Calculated results with some random noise added

When As on B's site next to Si on B's site in cubic BAs [F-43m] is calculated with approximate HSE, the double donor level (+2/+1) above Ev is 0.86 eV.